Estimates, from a fitted model

For each compound: ML-estimated bandgap [eV]; ML-estimated static dielectric constant; ML-estimated thermal conductivity [W/(m K)]; ML-estimated melting temperature [K]
H2Ti6S13 | 0.71 28 1.56 1113
As2Ge2O7 (Fd-3m) | 4.45 7.9 3.66 851
SiPb0.8Mn0.2O3 | 3.55 13 1.84 1285
DyYO3 | 5.65 17 3.72 2511
BaMgH4 | 3.51 11 3.55 1009
Rb2Te0.98Se0.02Cl6 | 2.48 8 0.60 906
orthorhombic Rb2PdS2 (Immm, orthorhombic) | 1.77 9 1.71 1120
HgAlGaS4 | 3.07 11 1.21 1293
WSe1.3Te0.7 | 1.32 14 12.8 1553
PdSe5.7Te0.3Br2 | 1.42 11 1.18 604
AlK(BiSe3)2 | 1.22 32 0.499 965
Na0.04K1.96Mn3S4 | 2.43 10 2.04 1363
NdSrAsO | 1.69 21 2.50 2055
ZrTa6Cl18 | 1.10 6.9 1.37 852
Ho0.8Yb0.2FeO3 | 2.00 28 3.61 1990
Hg2.85Cd0.15Te2Cl2 | 2.48 20 0.285 721
SrLa4Zr4O15 | 5.16 27 1.70 2366
Cs4NaAu2BrF10 | 2.55 5.7 0.58 736
Nd0.91Ce0.09P3O9 | 7.68 7.0 2.56 1248
Sc2BSb3O12 | 3.89 13 8.0 1737
Pb0.95Sn0.06Se0.94Te0.05 | 0.17 300 1.17 1268
CuSi2SnTe2S5 | 1.42 11 1.28 919
Sr2PrNbO6 | 3.81 33 1.71 2461
PtWO5 | 1.98 16 6.5 1390
B6CuSi | 1.82 12 19.8 1672
Ba2Cu(BrO)2 | 2.02 9 2.49 1298
Ca0.04Ba1.96NiWO6 | 3.21 17 3.50 2226
Lu0.3Tm0.7VO4 | 3.64 11 6.2 1986
Ag3SCl | 1.23 15 0.360 861
La2Pt2S2O5 | 1.71 15 4.21 1636
Ag2SnP2 | 0.85 20 9.1 895
EuAgS2 | 1.67 16 1.23 1452